ML estimates for possibly hypothetical materials (not first-principles results).

When Ta3N4(101) surface [Pnma, orthorhombic] is calculated with ML-r2SCAN meta-GGA, the work function is 4.25 eV.